{"formula": "BNa2O3Rb", "sg": "Pmmn, orthorhombic", "case": "F substitutional on O, in the growth that favours it most", "xc": "ML-r2SCAN with HSE06 band edges", "remark": "further charges may be stable", "formation energy with the Fermi level at midgap [eV]": 0.82}
{"formula": "CsDyS4", "sg": "P4/nbm, tetragonal", "case": "Br substitutional on S, in the growth that favours it most", "xc": "ML-r2SCAN+rVV10 with HSE06 band edges", "remark": "further charges may be stable", "formation energy with the Fermi level at midgap [eV]": 1.82}
{"formula": "orthorhombic Bi2O5Si", "sg": "Cmc2_1, orthorhombic", "case": "Ni substitutional on Si, in the growth that favours it most", "xc": "ML-r2SCAN with HSE06 band edges", "remark": "further charges may be stable", "formation energy with the Fermi level at midgap [eV]": 0.50}
{"formula": "Be2PoTe", "sg": "P3m1", "case": "interstitial Fe", "xc": "an ML model of the study of a defect (r2SCAN+rVV10, against HSE06's band edges)", "remark": "further charges may be stable", "defect formation enthalpy at mid-gap EF under the growth conditions most favourable to the defect [eV]": 2.86}
{"formula": "AsBaF7", "sg": "P-1, triclinic", "case": "Gd substitutional on Ba, in the growth that favours it most", "xc": "ML-r2SCAN with HSE06 band edges", "remark": "further charges may be stable", "formation energy with the Fermi level at midgap [eV]": 0.57}
{"formula": "HgCd2Se2S", "sg": "Cmc21", "case": "interstitial H, in the growth that favours it most", "xc": "ML-r2SCAN+rVV10 with HSE06 band edges", "remark": "further charges may be stable", "formation energy with the Fermi level at midgap [eV]": 0.94}
{"formula": "P4Zn", "sg": "P4_12_12, tetragonal", "case": "missing P atom, in the growth that favours it most", "xc": "ML-r2SCAN with HSE06 band edges", "remark": "further charges may be stable", "formation energy with the Fermi level at midgap [eV]": 1.48}
{"formula": "O6Sc3Y", "sg": "P2_1/m, monoclinic", "case": "Co substitutional on Sc", "xc": "an ML model of the study of a defect (r2SCAN, against HSE06's band edges)", "remark": "further charges may be stable", "defect formation enthalpy at mid-gap EF under the growth conditions most favourable to the defect [eV]": 0.63}
{"formula": "ClHMn2O9Si3", "sg": "P-1, triclinic", "case": "missing Cl atom, in the growth that favours it most", "xc": "ML-r2SCAN with HSE06 band edges", "remark": "further charges may be stable", "formation energy with the Fermi level at midgap [eV]": 1.73}
{"formula": "Ag3AsSe4", "sg": "Pmn2_1, orthorhombic", "case": "missing Se atom, in the growth that favours it most", "xc": "ML-r2SCAN with HSE06 band edges", "remark": "further charges may be stable", "formation energy with the Fermi level at midgap [eV]": 0.75}
{"formula": "Cu2HgSe2SiTe2", "sg": "C2, monoclinic", "case": "Pm substitutional on Hg, in the growth that favours it most", "xc": "ML-r2SCAN+rVV10 with HSE06 band edges", "remark": "further charges may be stable", "formation energy with the Fermi level at midgap [eV]": 1.72}
{"formula": "Mg2NBr", "sg": "R-3m", "case": "interstitial H", "xc": "an ML model of the study of a defect (r2SCAN, against HSE06's band edges)", "remark": "further charges may be stable", "defect formation enthalpy at mid-gap EF under the growth conditions most favourable to the defect [eV]": 0.78}
{"formula": "As3B5S3", "sg": "Pmm2, orthorhombic", "case": "antisite S on the B sublattice, in the growth that favours it most", "xc": "ML-r2SCAN with HSE06 band edges", "remark": "further charges may be stable", "formation energy with the Fermi level at midgap [eV]": 4.08}
{"formula": "SrY2O4", "sg": "Pnma", "case": "Pd on Y's site, in the growth that favours it most", "xc": "ML-r2SCAN with HSE06 band edges", "remark": "further charges may be stable", "formation energy with the Fermi level at midgap [eV]": 1.29}
{"formula": "wurtz-stannite Cu2MgSe4Si", "case": "Co substitutional on Si, in the growth that favours it most", "xc": "ML-r2SCAN with HSE06 band edges", "remark": "further charges may be stable", "formation energy with the Fermi level at midgap [eV]": 0.89}
{"formula": "IrS3Sc", "sg": "R-3m, rhombohedral", "case": "P substitutional on S, in the growth that favours it most", "xc": "ML-r2SCAN+rVV10 with HSE06 band edges", "remark": "further charges may be stable", "formation energy with the Fermi level at midgap [eV]": 1.44}